# Machine-learning estimates

When SrIn3Al4O12 (Im-3) is calculated with ML-r2SCAN+U, the interband ε_2 at 3 eV is 0.335.
We ran ML-r2SCAN on Ba2GaSeS6 (Fm-3m) and found that its interband ε_2 at 3 eV is 4.61.